Estimated by a model fitted to DFT

## monoclinic HfO2 in P21/c, Sc on Hf's site next to Se on O's site
ML-HSE06 results
binding energy of the complex (positive if bound) for Sc(Hf)⁻ + Se(O)⁴⁺ -> (Sc(Hf)–Se(O))³⁺: 1.65 eV

## alpha-alumina in R-3c, #167, defect pair of a silver substitutional on aluminum and a calcium substitutional on aluminum (AgAl–CaAl)
estimated HSE06 results
binding energy of the complex (positive if bound) for Ag(Al)⁰ + Ca(Al)⁺ -> (Ag(Al)–Ca(Al))⁺: 0.98 eV

## wurtzite GaN in P63mc, As on Ga's site next to Fe on Ga's site
ML-HSE06 results
binding energy of the complex (positive if bound) for neutral pair from neutral constituents: 0.44 eV

## bixbyite In2O3 in Ia-3, Be on In's site next to Mg on In's site
ML-predicted HSE06 results
binding energy of the complex (positive if bound) for Be(In)⁺ + Mg(In)⁺ -> (Be(In)–Mg(In))²⁺: 0.83 eV

## IGZO in P2/m, #10, defect pair of a scandium substitutional on gallium and a beryllium interstitial (Sc(Ga)–Beᵢ), an ordered alloy
ML-predicted HSE06 results
binding energy of the complex (positive if bound) for neutral pair from neutral constituents: 0.17 eV

## zinc-blende GaAs in F-43m, Ga on As's site next to Mg on Ga's site
ML-HSE06 results
binding energy of the complex (positive if bound) for E_F at the CBM: -0.95 eV

## carbon in Fd-3m, #227, defect pair of substitutional aluminum and a fluorine interstitial (Al(C)–Fᵢ)
ML-predicted HSE06 results
binding energy of the complex (positive if bound) for Al(C)⁺ + Fᵢ⁻ -> (Al(C)–Fᵢ)⁰: 2.94 eV

## 4H-SiC in P63mc, interstitial Cu next to interstitial Mn
ML-predicted HSE06 results
binding energy of the complex (positive if bound) for Cuᵢ⁺ + Mnᵢ⁰ -> (Cuᵢ–Mnᵢ)⁺: 0.71 eV